Approximate values from a learned model for real and hypothetical materials:

Task: estimate the ML-r²SCAN result for Ge2ScN4 (P6_3/mmc).
Answer: energy of formation -0.50 eV/atom